# Neural-network predictions for known or invented materials (not first-principles results)

[ML-r2SCAN meta-GGA] Y2Pd3AgPt4 (P-4m2): unscreened plasma frequency = 3.7 eV
[ML-r2SCAN meta-GGA] HfCe3Mo8 (R3m): unscreened plasma frequency = 3.9 eV
[ML-r2SCAN meta-GGA] V6Cr5Co (Immm): unscreened plasma frequency = 4.7 eV
[ML-r2SCAN meta-GGA] Ti3SnC4 (Pm-3m): unscreened plasma frequency = 3.6 eV
[ML-r2SCAN meta-GGA] Y4MnIn (C2/c): unscreened plasma frequency = 1.6 eV
[ML-r2SCAN meta-GGA] La4Cr3Ge3Pd2Pt9 (C2/m): unscreened plasma frequency = 1.9 eV
[ML-r2SCAN meta-GGA] SrRh2Si (P6_3/mmc): unscreened plasma frequency = 3.8 eV
[ML-r2SCAN meta-GGA] La2Zr2ScSi3Ru8 (Cmc21): unscreened plasma frequency = 2.7 eV